Surrogate-model predictions

hexagonal YSi2(10-10) grown on Zn2SnO4(001) [spinel (100)]
functional: surrogate r2SCAN+rVV10
remark: this method failed a lab check: work of separation
interface separation energy: 1.5 J/m2

Rh(100) grown on CrO2(110)
functional: surrogate r2SCAN+rVV10
interface separation energy: 2.3 J/m2

BaMg2P2(10-11) grown on SrSe(100)
functional: surrogate r2SCAN+rVV10
interface separation energy: 0.8 J/m2

B-terminated ScB2(11−21)–Ba(110) interface
functional: surrogate r2SCAN+rVV10
remark: this method has passed no lab check, and failed one on pairs that react
work of interfacial separation per unit area: 2.3 J/m2